Calculated results with some random noise added

Task: estimate the approximate HSE06 result for Li on the Ga sublattice with Sn substituting for Ga as its nearest neighbour in wurtzite GaN.
Answer: E(0/-1) − E_VBM 0.71 eV

Q: What does approximate HSE06 give for sulfur at an oxygen site beside nitrogen in place of one oxygen atom in α-quartz SiO2?
A: The +1/0 level relative to the VBM is 3.32 eV.

Task: estimate the approximate HSE06 result for Mg on Hf's site next to W on Hf's site in monoclinic HfO2 (P21/c).
Answer: (-2/-3) level measured from the valence band maximum 5.65 eV

Q: What does approximate HSE06 give for substitutional Ta on the Mo site with a single N atom replacing S as its nearest neighbour in bulk 2H-MoS2?
A: The thermodynamic charge transition level (0/-1) from the valence band is 0.5 eV.

Task: estimate the approximate HSE06 result for Mg on Al's site next to Y on Al's site in α-Al2O3.
Answer: transition level above valence band (+1/0) 0.87 eV

Q: What does approximate HSE06 give for the V_N-V_Si pair in β-Si3N4 (remark: v_N–v_Si(-4) may not be converged; at or just beyond a band edge in HSE06)?
A: The energy of the -3/-4 transition above the valence band top is 6.03 eV.

Q: What does approximate HSE06 give for a complex of an O atom occupying a F site and an extra, interstitial F atom in cubic CaF2?
A: The transition level above valence band (0/-1) is 3.91 eV.

Task: estimate the approximate HSE06 result for Se on the Si site in diamond cubic Si (Fd-3m).
Answer: +1/0 charge-state transition energy above the VBM 1.03 eV

Q: What does approximate HSE06 give for B on Si's site in 3C-SiC (F-43m) (remark: at or just beyond a band edge in HSE06)?
A: The +1/0 thermodynamic level (from VBM) is -0.32 eV.

Task: estimate the approximate HSE06 result for a single B atom replacing Be adjacent to a vacant Be site in wurtzite BeO.
Answer: +2/+1 ionization level above the VBM -0.01 eV

Q: What does approximate HSE06 give for Ge on Zr's site next to Ta on Zr's site in monoclinic ZrO2?
A: The position of the +2/+1 level above the VBM is 0.03 eV.

Task: estimate the approximate HSE06 result for a nearest-neighbor pair of silicon on the hafnium site and fluorine substituting for oxygen in hafnon, HfSiO4.
Answer: +2/+1 ionization level above the VBM 0.06 eV